Surrogate-model predictions

Calculations on a complex of tantalum at an aluminum site and zirconium in place of one aluminum atom in w-AlN with ML-HSE06 (remark: shallow levels aren't counted) yield a transition level above valence band (+2/+1) of 3.37 eV. Calculations on S substituting for Si paired with an extra, interstitial Ni atom in diamond cubic Si (Fd-3m) with surrogate HSE06 yield a binding energy (positive if they attract) (S_Si(+1) + Ni_i(0) → S_Si–Ni_i(+1)) of 0.2 eV. Calculations on the C_Si substitutional defect directly beside Na at a site normally held by Si in β-Si3N4 (P63/m) with surrogate HSE06 yield a fixed-charge binding energy for C_Si(+1) + Na_Si(0) → C_Si–Na_Si(+1) of 2.14 eV. Calculations on a complex of a barium atom occupying a gallium site and a Ge_Ga substitution in crystalline InGaZnO4, with Ga and Zn ordered in rows with ML-estimated HSE06 (remark: shallow levels aren't counted) yield a location of ε(+2/+1) above the valence band edge of 0.46 eV. Calculations on the Li_Hf-Nb_Hf complex in polar orthorhombic HfO2 with ML-HSE06 (remark: shallow levels aren't counted) yield a transition level for -2/-3 relative to the VBM of 4.44 eV. With ML-HSE06, we obtain for a nearest-neighbor pair of oxygen on the nitrogen site and a silver atom occupying a gallium site in hexagonal GaN (remark: shallow levels aren't counted) a E(0/-1) − E_VBM of 1.13 eV. Calculations on the nearest-neighbour configuration of B occupying one Sr site and a single C interstitial in antiferrodistortive SrTiO3 with ML-HSE06 yield a binding energy (positive if they attract) (B_Sr(-1) + C_i(-1) → B_Sr–C_i(-2)) of 2.1 eV. With ML-estimated HSE06, we obtain for the Si interstitial immediately neighbouring one Mg atom in place of a host Si atom in 4H-SiC (P63mc) an equilibrium binding energy at the conduction band's bottom of 0.79 eV. Calculations on a nearest-neighbor pair of an O interstitial and a S atom occupying an O site in β-Ga2O3 (C2/m) with estimated HSE06 yield a binding energy of the 0 complex of 0.58 eV. With estimated DFT (r2SCAN), we obtain for diffusion of interstitial vanadium in zinc-blende indium monophosphide (q=+2) a migration barrier of 1.4 eV. With ML-predicted HSE06, we obtain for the nearest-neighbour configuration of one In atom in place of a host Zr atom and I at a site normally held by O in monoclinic ZrO2 a binding energy (attraction positive) for I_O(+1) + In_Zr(-1) → I_O–In_Zr(0) of 0.86 eV. With ML-predicted HSE06, we obtain for the Ca_Zn-Fe_Zn pair in zinc-blende ZnS (F-43m) a binding energy associated with Ca_Zn(0) + Fe_Zn(+1) → Ca_Zn–Fe_Zn(+1) of 0.18 eV.